ML estimates for known or invented materials (not simulated directly)

Calculations on Sc13TiAl2Tl6 (C2/m) with ML-DFT (r2SCAN) yield a ħω_p of 1.22 eV.

With ML-HSE06 + spin-orbit coupling, we obtain for the GaAs–In0.75Al0.125Ga0.125As heterointerface on a (001) AlAs0.6875Sb0.3125 substrate (remark: this method failed a lab check) a conduction band offset (In0.75Al0.125Ga0.125As relative to GaAs) of -0.26 eV.

Calculations on Sc2AuIn (Fm-3m) with ML-DFT (PBEsol) yield an electron-phonon resistivity at 300 K of 41.1 uOhm cm.

With ML-DFT (r2SCAN), we obtain for Cu2ZrI6 (Pc) an effective mass of electrons of 1.90 m_0.

Calculations on C10H10Br2AuN2P2 (Fdd2) with ML-r2SCAN+rVV10 yield a hole mass of 6.7 m_0.

With ML-r2SCAN with HSE06's shift, we obtain for amorphous nickel-gallium-sulfur (23 at.% Ni, 4 at.% Ga and 73 at.% S) (remark: a learned potential made the glass; this method failed a lab check) a predicted Tauc band gap of 1.76 eV.

With ML-hybrid DFT (HSE06), we obtain for Sr4Se3O (P2/c) a predicted E_gap of 3.30 eV.

With ML-DFT (r2SCAN), we obtain for Nb17CuGePd2N8 (P3m1) a predicted E_gap of 0.00 eV.